Values estimated by a neural network for known or invented materials.

We ran ML-r²SCAN on Mg2Zn4Eu [P1] and found that its lowest plasma frequency ω$_p$ is 2.8 eV. When Mn$_6$Ti$_3$Ba$_6$S$_4$O$_{12}$ [P$\bar{4}$m2] is calculated with ML-r2SCAN+rVV10, the magnetisation μ$_{0M}$ is 0.00 T.